Surrogate-model predictions

When migration of the Sn(C)–V(C) pair in 3C-SiC (charge state -2) is calculated with surrogate r2SCAN, the migration barrier is 5.03 eV.